These calculated values have been blurred a little, so none is exact.

The approximate HSE06 value of the metastable transition level below conduction band (+2/+1) for the zinc-nitrogen pair (ZnSn–NO) in rutile tin dioxide (P4_2/mnm, tetragonal) is 0.1 eV.
Method: approximate HSE06; property: binding energy (positive if they attract) (v_Al(-3) + v_N(+1) → v_Al–v_N(-2)); structure: a nitrogen–aluminum divacancy (VN–VAl) in AlN (aluminum nitride) (remark: v_Al can rearrange into a lower defect); value: 3.21 eV.
[approximate r2SCAN+rVV10 with HSE06 band edges] The conduction offset (film less substrate) for P-3m1 SnS2(0001) on R-3m BaTiF6(11-20) is about -1.3 eV.
Approximate HSE06 + spin-orbit coupling | substitutional As at the Ge site with 8 Ti and 1 Si neighbours (site 7) in the amorphous layer of the a-Ti0.62(Si,Ge)0.38/Si0.5Ge0.5 contact (sample 1) | shift of the electron barrier | -0.1 eV
The entry for Bi2Te2Se on In2Se3-tet records the approximate r2SCAN+rVV10 with HSE06 band edges electron barrier from the lower sheet into the upper as -0.79 eV.
For Sn substituting for Ge in plane 3 of the Si0.5Ge0.5/amorphous Ni0.50(Si,Ge)0.50 interface (site 4, coordinated by 4 Si, sample 2), the approximate r2SCAN (VASP, relaxed) segregation energy from the bulk is -0.13 eV.
Our approximate HSE06 estimate of the migration barrier (in all three dimensions) for nickel hopping between interstitial positions in AlAs (aluminum arsenide) (neutral) is about 0.86 eV.
[approximate HSE06] The shift of the band offsets (In0.5Ga0.5P less GaAs) for the Al-for-Ga or Al-for-In substitution at the heterointerface of In0.5Ga0.5P on (001)-oriented GaAs (1.56 x 10^14 cm^-2) is -0.04 eV.
According to approximate PBE0, the transition level above valence band (+1/0) for the vacancy-magnesium pair (VN–MgB) in h-boron nitride equals 1.19 eV.
At the approximate HSE06 level, the transition level above valence band (-1/-2) for the fluorine-fluorine pair (FO–FO) in theta-alumina (C2/m, monoclinic) is 7.04 eV.
Within the approximate HSE06 + spin-orbit coupling approximation, the hole barrier from the first layer into the second for the junction between In0.6875Ga0.3125P and MgS0.5625Se0.375Te0.0625, pseudomorphic on In0.6875Ga0.3125P(110) takes the value about 1.24 eV.
For a system consisting of the scandium-cadmium pair (ScGa–CdGa) in GaN (gallium nitride), the approximate r2SCAN transition level above valence band (0/-1) is -0.1 eV.
[approximate r2SCAN (VASP, on a learned potential's structure, cutoff ev: 450, mesh ang: 32)] The segregation energy per defect for a Σ17(223) grain boundary in Ir with H in hole 2 and C in hole 3 and N for its roomy atom and P for its tight atom is about -0.97 eV.
As for Mg in place of Ge or Si at the interface of Si0.5Ge0.5 on Ge(001) (1.55×10¹⁴ per cm²) (remark: the alloy is an ordered stand-in), the energy relative to the main interface site (in place of Ge, in the third atomic layer of Ge) with approximate r2SCAN comes out at about 0.01 eV.
For reference, the approximate r2SCAN (Ansatz, on VASP's structure, k points: 4) segregation energy from the bulk for substitutional Ga on Si site 2 (2 Ge and 2 Si neighbors) in layer 2 of the a-Ni0.50(Si,Ge)0.50/Si0.5Ge0.5 interface (sample 1) is about -0.37 eV.
The approximate r2SCAN result for the unrelaxed work of separation of Bi3Ir/amorphous SiO2 (remark: a learned potential made the glass) is 0.3 J/m².
